Surrogate-model predictions

{"formula": "HfO2", "sg": "Pca21", "case": "Ti on interstitial sites carrying total charge +3, polar orthorhombic", "xc": "estimated HSE06", "rate-limiting migration barrier [eV]": 2.94}
{"formula": "Hf0.5Zr0.5O2 in hafnia's polar orthorhombic form, with Hf and Zr in alternate (001) planes", "case": "Hf monovacancy and the Li_Hf substitutional defect side by side", "xc": "ML-HSE06", "binding energy (positive if they attract) (Li_Hf(-3) + v_Hf(-1) → Li_Hf–v_Hf(-4)) [eV]": 0.5}
{"formula": "antiferrodistortive SrTiO3", "case": "silicon on the strontium site paired with a fluorine atom at an interstitial site", "xc": "estimated HSE06", "remark": "shallow levels aren't counted", "thermodynamic +3/+2 level above the valence band [eV]": 0.48}
{"formula": "β-Ga2O3", "case": "1NN complex of the Zn-on-Ga substitution with one Ge atom in place of a host Ga atom", "xc": "ML-HSE06", "binding energy associated with Ge_Ga(+1) + Zn_Ga(-1) → Ge_Ga–Zn_Ga(0) [eV]": 0.52}
{"formula": "rutile SnO2", "sg": "P42/mnm", "case": "Cd on Sn's site next to interstitial H", "xc": "estimated HSE06", "remark": "shallow levels aren't counted", "thermodynamic 0/-1 level above the valence band [eV]": 0.88}
{"formula": "diamond cubic Si", "case": "complex of Se replacing a Si atom and a K atom at an interstitial site", "xc": "estimated HSE06", "binding energy (positive if they attract) (Se_Si(0) + K_i(+1) + e⁻ → Se_Si–K_i(0)) [eV]": 0.56}
{"formula": "monoclinic ZrO2", "case": "Sc on Zr's site next to interstitial O", "xc": "surrogate HSE06", "binding energy of the pair in charge state -3 [eV]": -0.22}
{"formula": "BN", "sg": "F-43m", "case": "Y migration by the vacancy mechanism, zinc-blende, on B's site, paired with a vacancy of B, charge -3", "xc": "surrogate r2SCAN", "activation energy for migration [eV]": 3.74}
{"formula": "3C-SiC", "case": "N(C) diffusing via V(C), q = 0", "xc": "ML-predicted HSE06", "rate-limiting migration barrier [eV]": 3.88}
{"formula": "Mo", "case": "In_Mo bound to a nearest-neighbour Mo vacancy, bcc", "xc": "surrogate r2SCAN", "migration barrier [eV]": 1.68}
{"formula": "InGaZnO4", "sg": "P2/m", "case": "O interstitial beside Sr on the Ga site, an ordered alloy", "xc": "surrogate HSE06", "pair binding energy for a Fermi level at the conduction band's bottom [eV]": -0.1}
{"formula": "bixbyite In2O3", "sg": "Ia-3", "case": "single Si atom replacing In with Sc on the In sublattice as its nearest neighbour", "xc": "surrogate HSE06", "complex binding energy, Sc_In(0) + Si_In(+1) → Sc_In–Si_In(+1) [eV]": 0.16}